To the reader: each result here is what a machine-learned model estimates the named functional would give, not a calculation or measurement. Some random noise has been added.

The work of adhesion (energy per area to part the interface into relaxed surfaces, leaving the impurity where the energy is lower) that ML-estimated r2SCAN assigns to the RuAl(110)/SrHfO3(001) (orthorhombic perovskite structure) stack with Al at 7.4 atoms per nm² between the layers (remark: not checked against measurements) is 1.7 J/m².
The table lists the ML-estimated r2SCAN solute segregation energy (energy with the dopant at its preferred interface site less that with it in the semiconductor) for Pd at an interstitial site located at the Si(110)/Nb3Ga2 boundary (remark: an idealized interface) as -1.97 eV.
The neutral-pair binding energy for an interstitial Cu atom and one Te atom in place of a host Ge atom on neighbouring sites in Ge, according to ML-estimated HSE06, is 0.6 eV.
When bulk 2H-WS2 with an interstitial Co atom sitting right next to one Ti atom in an interstitial position is treated with ML-estimated HSE06, the pair binding energy (energy of the isolated neutral defects minus that of the neutral pair) is 1.0 eV.
Modelling a single C interstitial and the Li interstitial on neighbouring sites in TiO2 (I41/amd) with ML-estimated HSE06, one finds that the binding energy (cost of moving the two defects far apart, all species neutral) is 1.72 eV.
Applied to Ni on a host lattice site in the first coordination shell of a single La atom replacing Si in Si (Fd-3m) (remark: all defects neutral), ML-estimated HSE06 gives the defect-defect binding energy as about 1.95 eV.
Modelling an interstitial F atom in the interfacial region of Sr5Si3 (relaxed from COD 8101453)/SiGe(001) (remark: an idealized interface) with ML-estimated r2SCAN, one finds that the dopant segregation energy (positive if the dopant prefers the semiconductor interior to every interface site) is -3.9 eV.
Property: pair dissociation energy (energy needed to split the neutral pair into isolated neutral defects); system: a defect pair in WS2 (P63/mmc) with the Ni interstitial next to an interstitial C atom; ML-estimated HSE06 value: -0.1 eV.
Evaluating the interstitial detachment energy (cost of moving the added interstitial far from the cluster, all species neutral) for the complex formed when an interstitial Mn atom joins a vacancy with two C on neighbouring lattice sites in Si with ML-estimated HSE06 gives about 3.58 eV.
Note that the ML-estimated HSE06 association energy (energy released on pairing, with all species neutral) for the centre in InGaAs2 (P-4m2) resulting from the capture of the Ta interstitial by a vacancy on the Ga sublattice is 3.9 eV.
The ML-estimated r2SCAN+rVV10 number for the work of separation after relaxation of the Bi(0001)/zircon-type YVO4(100) boundary decorated with 12.7 atoms of Al per square nanometre (remark: this method failed a lab check: a work of adhesion's change between two substrates) is about 0.8 J/m².
